Within ML-r2SCAN meta-GGA, the (12-32) surface plane of rhombohedral lutetium rhodium germanide (Lu2Rh3Ge) (R-3m, #166) is found to have a work function φ of 3.83 eV.
Within ML-HSE06 + SOC, the Hg0.5625Cd0.4375S0.25Se0.75/AlxGa1−xAs (x = 0.625) heterojunction, (001) orientation, at the in-plane lattice constant of InP (remark: this method failed a lab check) is found to have a conduction band discontinuity ΔEc (positive if higher in the second layer) of 1.34 eV.
Within ML-r2SCAN+rVV10 with HSE06 band edges, trigonal SiO2(10-10) on a hexagonal CaP(10-10) substrate is found to have a valence band discontinuity ΔEv (positive if higher in the film) of -4.60 eV.
Ni2ScGaO5 (P63/mmc) was studied in ML-HSE06 with spin-orbit coupling where it matters, over all directions, where its electron effective mass equals 0.45 m_0.